Calculated results with some random noise added

| Compound | Symmetry | Case | Method | Remark | Result |
|---|---|---|---|---|---|
| GeO2 | P42/mnm | interstitial Mo atom in the +2 charge state, rutile, unpaired electrons: 2 | approximate HSE06 | - | long-range migration barrier (along [0 0 1]) 2.18 eV |
| Ge | Fd-3m | Ru interstitial carrying total charge 0, diamond-cubic, unpaired electrons: 2 | approximate HSE06 | - | long-range migration barrier (in all three dimensions) 0.07 eV |
| SnO | P4/nmm | O-site Cl with an adjacent O vacancy with charge +1, tetragonal | approximate HSE06 | - | migration barrier (within the (0 0 1) plane) 0.97 eV |
| crystalline InGaZnO4, with Ga and Zn ordered in rows | - | +3 state of B_i | approximate r2SCAN | - | diffusion barrier (along [0 1 0]) 1.63 eV |
| Si | Fd-3m | Pd_i in the 0 charge state, diamond-cubic | approximate HSE06 | - | long-range migration barrier (in all three dimensions) 0.11 eV |
| zinc-blende BAs | - | Hf_B–V_B pair in the -2 charge state | approximate r2SCAN | In r2SCAN the search met a form with two or more host atoms on other elements' sites, 1.5 eV under the path's top; In r2SCAN, at the lowest form, the triplet lies only +0.37 eV from the closed shell before it relaxes, and it has a path only in the smaller cell | diffusion barrier (in all three dimensions) 3.03 eV |
| Au | Fm-3m | Ti migration by the vacancy mechanism, fcc, on Au's site, paired with a vacancy of Au | approximate r2SCAN | - | migration enthalpy (in all three dimensions) 0.86 eV |
| wurtzite BeO | - | P_i(-1) | approximate r2SCAN | - | migration barrier (in all three dimensions) 0.89 eV |
| β-Ga2O3 | - | interstitial Cu atoms [+2], unpaired electrons: 1 | approximate r2SCAN | - | long-range migration barrier (along [0 1 0]) 0.27 eV |
| SrTiO3 | I4/mcm | He migration by the interstitial mechanism, tetragonal, charge 0 | approximate HSE06 | - | activation energy for migration (in all three dimensions) 1 eV |
| SiC | P63mc | +1 state of Cl in interstitial configuration, 4H | approximate r2SCAN | - | hopping barrier for long-range diffusion (within the (0 0 1) plane) 2 eV |
| TiO2 | - | Ga on the Ti site paired with a Ti vacancy in the -5 charge state, anatase | approximate HSE06 | The guest and the vacancy have formal charges of one sign, so they may repel, and be kept together only by the definition | migration barrier (along [0 1 0]) 2.04 eV |
| Si2N2O | - | S(N) diffusing via V(N) in charge state +2, orthorhombic | approximate HSE06 | At the highest saddle the closed shell isn't the lowest electronic state | rate-limiting migration barrier (along [0 0 1]) 4.36 eV |
| CaF2 | Fm-3m | Cd_Ca-V_Ca pair carrying total charge -2, fluorite-type | approximate HSE06 | - | energy barrier for diffusion (excluding formation) (in all three dimensions) 2.26 eV |
| MoS2 | - | interstitial Cl atom in the -1 charge state, bulk 2H | approximate r2SCAN | r2SCAN's barrier changed by -0.26 eV from the smaller supercell to the larger, so it may not be converged in the cell's size | long-range migration barrier (within the (0 0 1) plane) 0.93 eV |